Estimates for ideal, clean interfaces

- Fm-3m diiridium phosphide (100)/Fm-3m gold(111) interface: estimated r2SCAN+rVV10 W_sep 3.14 J m⁻²
- R-3m Ti5Al2C3(0001)/P4/nmm lanthanum oxyfluoride (101) interface: estimated r2SCAN+rVV10 (remark: this method failed a lab check: work of separation) W_sep 1.58 J m⁻²
- P-6m2 LiPd(10-10) on Fm-3m SrS(100): estimated r2SCAN+rVV10 (remark: this method failed a lab check: work of separation) W_sep 1.23 J m⁻²
- P6/mmm ZrB2(0001) on Pm-3m ScPt3(111): estimated r2SCAN+rVV10 W_sep 5.01 J m⁻²
- Pnma platinum monogermanide (101)/F-43m gallium phosphide (110) interface: estimated r2SCAN+rVV10 (remark: this method failed a lab check: work of separation) W_sep 1.56 J m⁻²
- barium oxide (110) covered by cerium(111): estimated r2SCAN+rVV10 (remark: this method failed a lab check: a work of adhesion's change between two substrates) W_sep 1.67 J m⁻²
- Fm-3m lead selenide (100)/Cmcm calcium sulfate (010) interface: estimated r2SCAN+rVV10 W_sep 0.26 J m⁻²
- Pm-3m ScRh3(100) on P42/mnm SnO2(100): estimated r2SCAN+rVV10 (remark: this method failed a lab check: work of separation) W_sep 2.95 J m⁻²